Machine-learning estimates, not calculations

- orthorhombic CoB(110)/tetragonal TiAlN2(001) [rock salt (100)] interface: ML-estimated r2SCAN+rVV10 W_sep 3.31 J m-2
- rhombohedral MoB2(10-11)/orthorhombic Ti3B4(001) interface: ML-estimated r2SCAN+rVV10 W_sep 4.91 J m-2
- trigonal SiTe2(0001)/cubic Na2S(110) interface: ML-estimated r2SCAN+rVV10 (remark: this method failed a lab check: work of separation) W_sep 0.29 J m-2
- Pb(001) on SrF2(111) (fluorite structure): ML-estimated r2SCAN+rVV10 (remark: this method failed a lab check: a work of adhesion's change between two substrates) W_sep 0.26 J m-2
- Sr(001) on a NaCl(001) substrate: ML-estimated r2SCAN+rVV10 (remark: this method failed a lab check: a work of adhesion's change between two substrates) W_sep 0.2 J m-2
- fcc Cu(111)/rock-salt InTe(100) interface: ML-estimated r2SCAN+rVV10 W_sep 1.49 J m-2
- CsCl-type ThTe(110)/tetragonal TiSb2(110) interface: ML-estimated r2SCAN+rVV10 W_sep 1.54 J m-2
- CsCl-type HoHg(110)/spinel MgSc2S4(110) interface: ML-estimated r2SCAN+rVV10 (remark: this method failed a lab check: work of separation) W_sep 1.59 J m-2